These notes report only estimates from a machine-learned model of what the named methods would give, not calculations or measurements. Some random noise has been added.

For a system consisting of the O_i defect where LaGe meets Si(111) (remark: an idealized interface), the surrogate r2SCAN best-site segregation energy (interface minus semiconductor interior) is -1.0 eV.
With surrogate HSE06, the sequential binding energy (energy with which the preformed neutral cluster holds one further neutral interstitial) for the defect in Si (Fd-3m) made by adding one Zn atom in an interstitial position to a vacancy decorated with two Be on adjacent substitutional sites is 4.0 eV.
For a system consisting of Mo(110) in contact with polar orthorhombic hafnia-type ZrO2(210) across an interface containing Al at an areal density of 13.8 nm^-2 (remark: not checked against measurements), the surrogate r2SCAN relaxed film-substrate work of separation is 1.2 J/m2.
Checked the surrogate HSE06 pair binding strength (energy by which the neutral pair lies below its separate neutral constituents) for a defect pair in germanium with the W-on-Ge substitution next to the Si_Ge substitutional defect and got about 0.0 eV.
Surrogate HSE06 puts the binding energy for the Bi_Se substitutional defect as a nearest neighbour of Na occupying one W site in monolayer WSe2 (remark: all defects neutral) at about 0.7 eV.
